Crystal; Symmetry; Theory; Spin-splitting parameter α of the conduction band [eV Å]
Fr2NiBr6; Fm-3m; ML-r²SCAN with spin–orbit coupling; 0.0000
CsCu2F5; P21/c; ML-r²SCAN with spin–orbit coupling; 0.0000
Li2H5NGe; P21/c; ML-r²SCAN with spin–orbit coupling; 0.0000
Ca3NbAs3O; Pnma; ML-r²SCAN with spin–orbit coupling; 0.0000
Fr2Rb3Mg5H20; P3m1; ML-r²SCAN with spin–orbit coupling; 0.0990
Ag2CoLuO4; C2/c; ML-r²SCAN with spin–orbit coupling; 0.0000
NbO2Br; Pnma; ML-r²SCAN with spin–orbit coupling; 0.0000
Tl2SGe2Br4; I4/m; ML-r²SCAN with spin–orbit coupling; 0.0000
Na7Al2Te5; P21/m; ML-r²SCAN with spin–orbit coupling; 0.0000
CH8N4O4S; P-1; ML-r²SCAN with spin–orbit coupling; 0.0000
Ta2OCl8; C2; ML-r²SCAN with spin–orbit coupling; 0.1081
AgInHfS3; Cmcm; ML-r²SCAN with spin–orbit coupling; 0.0000